amorphous Al51N21Si19Na9 oxide | ML-r2SCAN meta-GGA (remark: a learned potential made the glass) | total dielectric constant (electronic + ionic) 6.93
Cu2BeSnSe4 in I-4 | ML-r2SCAN meta-GGA | shear modulus G 31.4 GPa
Fe2Rh3Ga intermetallic in R-3m, rhombohedral | ML-r2SCAN meta-GGA | estimated band gap 0.00 eV
P14H12O2Se in P21, monoclinic | ML-HSE06 hybrid DFT | estimated band gap 3.44 eV
Hf2Ga3/3C-SiC(110) contact | ML-r2SCAN with HSE06 band edges (remark: this method failed a lab check) | n-type Schottky barrier 0.56 eV
GaS (gallium sulfide) in P-6m2, hexagonal, chlorine substitutional on sulfur | ML-HSE06 hybrid DFT (remark: further charges may be stable) | trap level Et − Ev (0/1+) 1.68 eV
Ge0.96875Sn0.03125/In0.5625Ga0.4375As on ZnSe0.9375Te0.0625(110) | ML-HSE06 + SOC (remark: this method failed a lab check) | valence band offset ΔEv (positive if lower in In0.5625Ga0.4375As) 0.40 eV
C4H8Cl4O2Te in Cmcm, orthorhombic | ML-DD-r2SCANH with spin-orbit coupling | estimated band gap 4.78 eV
Sr2Y2Se5 (strontium yttrium selenide) in P4/mmm, tetragonal, neutral vacant strontium site, μ_Sr at the Sr-rich limit | ML-r2SCAN meta-GGA | defect formation energy 5.28 eV
Hf6WAl in Pm-3 | ML-r2SCAN meta-GGA | Drude plasma frequency 3.01 eV
ordered La3YSi1.5Ge0.5Te2 in R3m, rhombohedral | ML-r2SCAN+rVV10 | shear modulus G 36.6 GPa
Y2IrRh4B4 (yttrium iridium rhodium boride) in Fmmm, orthorhombic | ML-r2SCAN, quasi-harmonic to first order | αV/3 at 300 K (r2SCAN) 7.5 ppm/K